compound & space group & theory & remark & predicted band gap [eV] \\
\hline
BaLaAlTiS6 & No. 2 & ML-DD-RSH-CAM with spin-orbit coupling & - & 2.0 \\
Ra6Mg7H26 & No. 12 & ML-HSE06 hybrid DFT & - & 3.8 \\
MgGeSbP & No. 178 & ML-DD-RSH-CAM with spin-orbit coupling & - & 0.8 \\
Cd2Ga2O5 & No. 160 & ML-HSE06 hybrid DFT & - & 1.7 \\
Sc5Co2Ni2AgTe4 & No. 115 & ML-HSE06 hybrid DFT & - & 0.1 \\
Nd2MgTiO6 & P21/c & ML-HSE06 hybrid DFT & 4f levels left out & 5.0 \\
RbKAs2O6 & C2/c & ML-GW (G₀W₀@r2SCAN) & - & 6.9 \\
SrNb2V3Ni4O15 & No. 160 & ML-GW (G₀W₀@HSE06) & - & 1.4 \\